tetragonal InZr$_2$ (I4/mcm) by ML-r²SCAN -> elastic stiffness C33 145 GPa
rhombohedral GeBiSe$_2$S$_2$ (R-3m) by ML-r2SCAN+rVV10 -> elastic stiffness C33 32 GPa
monoclinic Te$_2$Pd$_6$Pt$_2$O$_{15}$ (Pm) by ML-r²SCAN -> elastic stiffness C33 218 GPa
monoclinic InS$_2$ (C2/m) by ML-r2SCAN+rVV10 -> elastic stiffness C33 70 GPa
tetragonal C$_8$H$_4$PtN$_4$NiS$_4$ (P4$_2$/mmc) by ML-r2SCAN+rVV10 -> elastic stiffness C33 45 GPa
orthorhombic ordered Sr$_{0.5}$Ca$_{0.5}$Co$_2$Al (Pmm2) by ML-r²SCAN -> elastic stiffness C33 92 GPa
tetragonal ordered CuTe$_{0.75}$Se$_{0.25}$ (P-4m2) by ML-r2SCAN+rVV10 -> elastic stiffness C33 77 GPa
Cr2Pd5 (I-42m) by ML-r²SCAN -> elastic stiffness C33 218 GPa